Crystal & Space group & Method & D(EF) [per eV per atom] \\
\hline
TiAgSnAs & P4/nmm & ML-r2SCAN meta-GGA & 0.351 \\
Y2HfGeN2 & Cm & ML-r2SCAN meta-GGA & 0.198 \\
Ag₃Ba₂Sr & P4/mmm, No. 123 & ML-r2SCAN meta-GGA & 0.89 \\
Pt₅Rh₄Ru₄ & R3c, No. 161 & ML-r2SCAN meta-GGA & 1.15 \\